These notes report only estimates from a machine-learned model of what the named methods would give, not calculations or measurements. Some random noise has been added.

This section concerns a complex of one Li atom in place of a host Sc atom and the V_O defect at nearest-neighbour separation in bixbyite Sc2O3, whose binding energy (neutral pair relative to its separate neutral parts, positive if bound) in estimated HSE06 is 6.4 eV.
Next is Cl substituting for S and F on the S sublattice on neighbouring sites in zinc-blende ZnS (remark: all defects neutral), where estimated HSE06 puts the defect-defect binding energy at 1.0 eV.
Estimated complex binding energy (sum of the two neutral formation energies minus that of the neutral pair) for Re substituting for Ga next to interstitial Pd in InGaAs2 (P-4m2) (estimated HSE06): about 0.8 eV.
As for one Co atom in place of a host Mo atom immediately neighbouring an interstitial Ru atom in MoS2 (P63/mmc), the binding energy (energy released when two neutral defects form a neutral pair) with estimated HSE06 comes out at about 1.7 eV.
Within estimated HSE06, the neutral-state binding energy for the nearest-neighbour configuration of an interstitial S atom and the W interstitial in SnO2 comes to 3.16 eV.
